{"compound": "AgNbZn6", "space_group": "P4/mmm", "method": "ML-r²SCAN", "heat of formation [eV/atom]": -0.05}
{"compound": "HfO", "space_group": "P-62m", "system": "vacancy-mediated oxygen self-diffusion, path: the easiest", "method": "ML-r2SCAN on a learned potential's paths", "migration energy [eV]": 3.36}